{"compound": "amorphous SiO2/HfO2 with a mixed-oxide dipole layer (75% U, 25% Sc)", "method": "ML-r²SCAN", "remark": "a learned potential made the glass; this method failed a lab check; the HfO2 is largely crystalline", "threshold-voltage change (ΔVTH) [V]": -0.176}
{"compound": "Tl5SbO5", "space_group": "Cmc21", "system": "(111) surface", "method": "ML-r2SCAN+rVV10", "IP [eV]": 4.80}